Source of all values: a machine-learned model estimating the named method's output, not calculations or measurements. Some random noise has been added.

For a system consisting of the CuPd(110)/rock salt-type VN(001) stack with S at an areal density of 10.6 nm^-2 between the layers (remark: not checked against measurements), the ML-r2SCAN interfacial work of separation (both surfaces relaxed, impurity retained by the one that binds it more strongly) is about 1.1 J/m².
ML-r2SCAN predicts the relaxed work of separation for Ag(001) bonded to Sr-ended SrHfO3(010) (orthorhombic perovskite structure) with B at 0.44 monolayer coverage in between (remark: not checked against measurements) to be 1.4 J/m².
With ML-r2SCAN+rVV10, the interfacial work of separation for the Ni(111)-on-Ta-ended TaN(0001) (ε-TaN structure) interface carrying 0.38 ML of F (remark: this method has passed no lab check, and failed one on pairs that react) is 1.66 J/m².
The ML-r2SCAN data give the interfacial work of separation (both surfaces relaxed, impurity retained by the one that binds it more strongly) for a layer of Zn(0001) on a substrate of Ga2O3(100) (β-gallia structure) with 8.5 atoms/nm² of F sandwiched between them (remark: not checked against measurements) as about 0.57 J/m2.
The ML-r2SCAN+rVV10 result for the relaxed separation energy per unit area of Au(111) on baddeleyite-type HfO2(-111) with 0.17 ML of S trapped beneath the film (remark: this method failed a lab check: a work of adhesion's change between two substrates) is 0.61 J/m2.
The ML-r2SCAN+rVV10 functional places the work of adhesion (energy per area to part the interface into relaxed surfaces, leaving the impurity where the energy is lower) for the Cu(111)/LaGaO3(100) (orthorhombic perovskite structure) stack with N at 0.55 monolayer coverage between the layers (remark: this method failed a lab check: a work of adhesion's change between two substrates) at 0.3 J/m².
Going by ML-r2SCAN, the work of separation for the In(101)/HfO2(101) (tetragonal zirconia structure) boundary decorated with 5.4 atoms of Ti per square nanometre (remark: not checked against measurements) should be 0.7 J/m2.
Question: For Al3Sc(111) bonded to 4H-type SiC(11-20) with 12.1 C atoms per square nanometre in between (remark: not checked against measurements), what is the work of separation after relaxation in ML-r2SCAN? Answer: 2.3 J/m2.
Property: impurity-modified work of separation; system: the interface between W(110) and TaN-ended Ta2N(10-11) (ε-Fe2N structure) containing B at a dose of 2.8e14 cm^-2 (remark: this method has passed no lab check, and failed one on pairs that react); ML-r2SCAN+rVV10 value: about 4.3 J/m².
In ML-r2SCAN, the relaxed separation energy per unit area associated with Sc-ended aluminium diboride-type ScB2(0001) covered first with a sheet density of 1.3e15 Mg atoms per cm² and then with Bi(0001) (remark: not checked against measurements) is 0.7 J/m2.
The relaxed separation work for the interface between Cu(111) and Ga2O3(010) (β-gallia structure) containing 5.8 B atoms per square nanometre (remark: this method failed a lab check: a work of adhesion's change between two substrates), according to ML-r2SCAN+rVV10, is about 1.53 J/m2.
The ML-r2SCAN prediction for the relaxed work of separation of RuAl(110) on W-ended tungsten carbide-type WC(0001) with 0.54 ML of H where the two meet (remark: not checked against measurements) is about 3.21 J/m2.
The ML-r2SCAN value of the relaxed work of separation for the Cu(111)/anti-CdI2-type Ta2C(01-12) boundary decorated with C at 13.3 atoms per nm² (remark: not checked against measurements) is about 2.4 J/m².
Property: work of separation (relaxed, with the impurity staying on whichever surface gives the lower energy); system: Rh(001) on ZrSiO4(101) (zircon structure) with F at 2/3 monolayer coverage trapped beneath the film (remark: this method failed a lab check: a work of adhesion's change between two substrates); ML-r2SCAN+rVV10 value: 1.05 J/m2.
The interfacial work of separation for an interface holding S at 1.12 monolayer coverage between Sb(0001) and C-ended ζ-Fe2N-type W2C(110) (remark: not checked against measurements), according to ML-r2SCAN, is about 0.22 J/m2.
The table lists the ML-r2SCAN+rVV10 relaxed work of separation for the Ag(111)/Hf-ended aluminium diboride-type HfB2(0001) junction incorporating an amount of N equivalent to 0.56 ML (remark: this method has passed no lab check, and failed one on pairs that react) as 1.4 J/m2.
The ML-r2SCAN data give the film-substrate work of separation (including relaxation, with the impurity remaining on the surface where it is more stable) for Pd(111)/rutile-type OsO2(110) with a sheet density of 6.6e14 F atoms per cm² between film and substrate (remark: not checked against measurements) as about 0.5 J/m².
